K3TaTe2S2 in C2221
functional: ML-r2SCAN and r2SCAN+rVV10
high-frequency dielectric constant: 4.2

orthorhombic Bi16Fe8S5O35 in Pnnm
functional: ML-r2SCAN+U
modulus of rigidity: 35 GPa

purple plague/germanium(100) Schottky contact
functional: ML-r2SCAN
γ_int: 0.9 J m⁻²

cubic Ca in Im-3m, dilute Mn dopant
functional: ML-r2SCAN
heat of solution ΔH_sol from the pure element: 0.7 eV